These calculated values have been blurred a little, so none is exact

| formula | symmetry | system | theory | result |
|---|---|---|---|---|
| wurtzite GaN | - | C occupying one Ga site and C on the Ga sublattice on neighbouring sites | approximate HSE06 | E_C − ε(+2/+1) 0.26 eV |
| 4H-SiC | P63mc | substitutional magnesium on the silicon sublattice next to nitrogen substituting for carbon | approximate HSE06 | 0/-1 transition level relative to the CBM (downward) 2.07 eV |
| zinc-blende CdTe | - | Ag_Cd substitution | approximate HSE06 | E_C − ε(0/-1) 1.49 eV |